# Machine-learning estimates for known or invented materials (not simulated directly)

crystal & space group & system & method & remark & donor ionization energy (+1/0) [eV] \\
\hline
RuMo2Se4 & P-1 & P on Se's site & ML-HSE06 & further charges may be stable & 0.85 \\
V₂O₅ & #19 & v_O defect & ML-r²SCAN with HSE06 band edges & further charges may be stable & 0.31 \\
Na₃InO₃ & #62 & Oᵢ defect & ML-r²SCAN with HSE06 band edges & further charges may be stable & 2.35 \\
La₂O₃ & #206 & Zr_La defect & ML-r²SCAN with HSE06 band edges & further charges may be stable & 0.40 \\